These calculated values have been blurred a little, so none is exact.

For the (+2/+1) CTL above the VBM of the Ti-O pair (Ti_{Al}–O_{N}) in Al1 N1, approximate HSE06 yields 2.83 eV.
For Sc in place of Ga or In at the interface of In0.25Ga0.75As on GaAs(001) (1.56×10¹⁴ per cm²), the approximate r2SCAN solute energy relative to the main interface site (substituted for In, second atomic layer on the In₀.₂₅Ga₀.₇₅As side) is about 0.31 eV.
As for the Ru (101̄1) GB + C interstitial (site #1), the grain boundary segregation energy per defect with approximate r²SCAN (Ansatz, on a learned potential's structure, coarse mesh) comes out at -0.5 eV.
Within approximate PBE0, the (-1/-2) CTL above the VBM for the N-La pair (N_{O}–La_{Hf}) in Hf1 O4 Si1 (I4₁/amd) comes to 3.05 eV.
For wide model 7 of the a-Ti₀.₅₀Si₀.₅₀/Si interface with Al_Si in plane 4 (site 8, 4 Si in the first shell), the approximate HSE06 + spin-orbit coupling ΔΦ_Bn is about 0.3 eV.
Question: For the Zn-Zn pair (Zn_{Al}–Zn_{Al}) in corundum (Al₂O₃), what is the E_bind for (Zn_{Al}-Zn_{Al})′ formed from Zn_{Al}′ + Zn_{Al}× (energy cost of separating the pair) in approximate HSE06? Answer: about -0.21 eV.
For reference, the approximate HSE06 CBO (GaAs relative to Ge) for the GaAs/Ge(001) interface is about -0.36 eV.
Modelling Ga on Sn's site next to Na on Sn's site in alpha-SnO (P4/nmm) with approximate HSE06, one finds that the E_bind for neutral pair from neutral constituents (energy cost of separating the pair) is 0.2 eV.
At the approximate r²SCAN with HSE06 band edges level, the n-type Schottky barrier for Ta3Sb on AlN(0001) (remark: this method failed its lab check) is 2.0 eV.
The approximate HSE06 value of the E_bind for neutral pair from neutral constituents (energy cost of separating the pair) for Ag on Cd's site next to a vacancy of Te in zinc-blende CdTe (F-43m) is about 1.4 eV.
In this work, the grain boundary segregation energy per defect for the second variant of the (101̄4) grain boundary in ruthenium with oxygen occupying interstice 2 at the approximate LDA (VASP, on a learned potential's structure) level is about -2.5 eV.
For reference, the approximate HSE06 E_bind for neutral pair from neutral constituents (energy cost of separating the pair) for As on Ga's site next to Sn on Ga's site in zinc-blende GaAs (F-43m) is about 0.2 eV.
For reference, the approximate r²SCAN (VASP, relaxed) ΔΦ_Bn for substitutional S_Si in the amorphous film of the a-Ti₀.₅₀(Si,Ge)0.50/Si₀.₅Ge₀.₅ contact (wide sample 4, site 18, neighbours: 7 Ti, 2 Ge) is about -0.17 eV.
In this work, the segregation energy from bulk Si for interstitial O at the GaP/Si(001) interface (1.69×10¹⁴ atoms/cm²) at the approximate HSE06 level is about -0.2 eV.
The entry for the Mo–vacancy pair moving on the Cu sublattice in Cu records the approximate r2SCAN E_b(sol–vac) (attraction positive) as about 0.02 eV.
Using approximate r2SCAN, we find that the ΔE_seg (AlAs bulk → interface) for Sb in place of As at the interface of AlAs on GaAs(001) (0.78×10¹⁴ per cm²) is about -0.25 eV.
